{"formula": "MgFe2O4", "sg": "P4122", "case": "N on O's site", "xc": "ML-r2SCAN with HSE06 band edges", "remark": "further charges may be stable", "acceptor level (0/-) above E_v [eV]": 1.77}
{"formula": "Sr2ScGaS5", "sg": "No. 36", "case": "point defect Mg_Ga", "xc": "ML-r2SCAN with HSE06 band edges", "remark": "further charges may be stable", "acceptor level (0/-) above E_v [eV]": 0.51}